Surrogate-model predictions

| compound | functional | remark | work of separation [J/m²] |
|---|---|---|---|
| Si(110) covered by IrO2(100) | surrogate r2SCAN+rVV10 | this method failed a lab check: work of separation | 4.09 |
| SrMnO3(110) covered by SrCN2(01-12) | surrogate r2SCAN+rVV10 | - | 1.11 |
| TmOI(001) covered by InGa3N4(010) [wurtzite (11-20)] | surrogate r2SCAN+rVV10 | - | 0.42 |
| Pm-3n Nb3Sn(100) on Pbca HfO2(010) | surrogate r2SCAN+rVV10 | this method failed a lab check: work of separation | 2.24 |
| TiB(210) covered by YP(100) | surrogate r2SCAN+rVV10 | - | 2.19 |
| CaTiO3(001) covered by Co2FeSi(110) | surrogate r2SCAN+rVV10 | this method failed a lab check: work of separation | 1.73 |
| Ta2B(101) covered by ZrRh3(110) | surrogate r2SCAN+rVV10 | - | 6.47 |
| AlSb(100) covered by TaAs(001) | surrogate r2SCAN+rVV10 | this method failed a lab check: work of separation | 2.85 |
| Nb2B3(010) covered by Ra(110) | surrogate r2SCAN+rVV10 | - | 1.3 |
| K(110) deposited on B-type pentoxide-type Nb2O5(100) | surrogate r2SCAN+rVV10 | this method failed a lab check: a work of adhesion's change between two substrates | 1.15 |
| LaRu2(100) covered by Ti3AlC2(0001) | surrogate r2SCAN+rVV10 | - | 3.92 |
| Mo2N(001) covered by Ir3Ge7(100) | surrogate r2SCAN+rVV10 | - | 2.88 |
| Pm-3m YAg(110) on Pnma LaYO3(001) | surrogate r2SCAN+rVV10 | this method failed a lab check: work of separation | 1.95 |
| Ce(001) deposited on MnP-type PtSi(210) | surrogate r2SCAN+rVV10 | this method has passed no lab check, and failed one on pairs that react | 3.33 |
| CaTe(100) covered by Ir(110) | surrogate r2SCAN+rVV10 | this method failed a lab check: work of separation | 1.91 |
| Pt(111) deposited on FeB-type TiB(210) | surrogate r2SCAN+rVV10 | this method has passed no lab check, and failed one on pairs that react | 5.37 |
| Cmcm YSi(111) on Fm-3m Pd(110) | surrogate r2SCAN+rVV10 | - | 3.94 |
| Fm-3m TmN(100) on Fm-3m LiBr(100) | surrogate r2SCAN+rVV10 | - | 0.43 |
| Ta5B6(010) covered by TiSi2(010) [Cmcm] | surrogate r2SCAN+rVV10 | - | 4.7 |
| Ti(0001) deposited on Ga2O3(0001) (corundum type) | surrogate r2SCAN+rVV10 | this method failed a lab check: a work of adhesion's change between two substrates | 3 |
| ScB2(10-11) covered by PtGe(011) | surrogate r2SCAN+rVV10 | - | 2.48 |
| P63mc InN(11-20) on Fd-3m ZnGa2O4(100) | surrogate r2SCAN+rVV10 | - | 2.66 |
| SrCaSi(001) covered by Pt3Ge(101) | surrogate r2SCAN+rVV10 | this method failed a lab check: work of separation | 2.68 |
| HfSe3(001) covered by Na3AgO2(001) | surrogate r2SCAN+rVV10 | - | 0.49 |
| I-42d CuGaS2(101) on Pnnm FeAs2(010) | surrogate r2SCAN+rVV10 | - | 0.7 |
| MgPd(100) covered by Mo(111) | surrogate r2SCAN+rVV10 | - | 3.76 |
| Pm-3m NdZn(110) on Pna21 ZnGeN2(010) | surrogate r2SCAN+rVV10 | this method failed a lab check: work of separation | 2.41 |
| rhombohedral MoS2(0001) covered by AlF3(01-12) | surrogate r2SCAN+rVV10 | - | 0.21 |
| Cu6Sn5(100) covered by V6Si5(010) | surrogate r2SCAN+rVV10 | - | 2.84 |
| MgBr2(0001) covered by LaPb3(111) | surrogate r2SCAN+rVV10 | this method failed a lab check: work of separation | 0.26 |
| Sr2NI(10-11) covered by LaMg(100) | surrogate r2SCAN+rVV10 | this method failed a lab check: work of separation | 0.82 |
| P63/mmc Os(10-10) on Pm-3m LaPb3(111) | surrogate r2SCAN+rVV10 | - | 2.94 |